Surrogate-model predictions

estimated r2SCAN+rVV10 gives a HfS2(0001)/Li2CeP2(10-11) junction a work of separation W_sep of 0.4 J/m^2.

estimated r2SCAN+rVV10 predicts that I-42d AgInSe2(103) on Fm-3m LiI(110) has a work of separation W_sep of 0.4 J/m^2.

estimated r2SCAN+rVV10 predicts that Pm-3m NdCd(100) on Pm-3m BaZrO3(100) (remark: this method failed a lab check: work of separation) has a work of separation W_sep of 1.7 J/m^2.

estimated r2SCAN+rVV10 gives the TiN(001)/Ta-terminated CuAl2-structured Ta2B(001) interface (remark: this method has passed no lab check, and failed one on pairs that react) a work of separation W_sep of 3.8 J/m^2.